Learned estimates of DFT results (not simulated directly).

[ML-DFT-r2SCAN] As3In5S3(10-12) slab (P-3m1, trigonal): IP = 5.56 eV
[ML-DFT-r2SCAN] O7RuY2(10-1) slab (P-1, triclinic): IP = 6.58 eV
[ML-DFT-r2SCAN] BeIn2O4(210) slab (Pnma, orthorhombic): IP = 6.54 eV
[ML-DFT-r2SCAN] ordered Ge0.75Si0.25O2(20-21) slab (P3221, trigonal): IP = 7.90 eV
[ML-DFT-r2SCAN] CuMg2O8Ta2(11-1) slab (C2/c, monoclinic): IP = 6.03 eV
[ML-DFT-r2SCAN] BaCuInP2(001) slab (C2/m, monoclinic): IP = 2.40 eV
[ML-DFT-r2SCAN] F4MgNa4O(001) slab (I4/mmm, tetragonal): IP = 3.48 eV
[ML-DFT-r2SCAN] Ba4OSSe2(001) slab (Imma, orthorhombic): IP = 4.04 eV
[ML-r2SCAN+rVV10] ClIn5Se5(001) slab (P21/m, monoclinic): IP = 5.88 eV
[ML-r2SCAN+rVV10] Na2O3Se(0001) slab (P-3, trigonal): IP = 4.89 eV
[ML-DFT-r2SCAN] KO49V3W7Zr14(10-1) slab (P2, monoclinic): IP = 3.75 eV
[ML-DFT-r2SCAN] Be8Fe7Ge8Mn(010) slab (P-1, triclinic): IP = 4.74 eV
[ML-DFT-r2SCAN] LiMg4Zn2AlSe8 (I-4m2), (112) surface: IP = 6.00 eV
[ML-DFT-r2SCAN] BCu2N4P(010) slab (Pc, monoclinic): IP = 4.86 eV
[ML-r2SCAN+rVV10] Ga3NaO5(100) slab (Pnma, orthorhombic): IP = 5.95 eV
[ML-DFT-r2SCAN] AlHg2RbTe4(01-16) slab (P3121, trigonal): IP = 5.09 eV
[ML-r2SCAN+rVV10] InKTe2(001) slab (C2/c, monoclinic): IP = 5.19 eV
[ML-DFT-r2SCAN] CaCu2S2(10-11) slab (P-3m1, trigonal): IP = 3.89 eV
[ML-r2SCAN+rVV10] Cd2MgSeTe2(10-10) slab (P3m1, trigonal): IP = 5.77 eV
[ML-DFT-r2SCAN] AsCo2InO6(021) slab (C2/m, monoclinic): IP = 5.59 eV
[ML-DFT-r2SCAN] Mg3O15Sr2Ta4(1-10) slab (P-1, triclinic): IP = 6.34 eV
[ML-r2SCAN+rVV10] CaAl2S4 (Pnma), (100) surface: IP = 5.52 eV
[ML-r2SCAN+rVV10] AuS3Ta(031) slab (Pnma, orthorhombic): IP = 5.78 eV
[ML-r2SCAN+U] LuAsO3 (Pnma), (121) surface: IP = 5.73 eV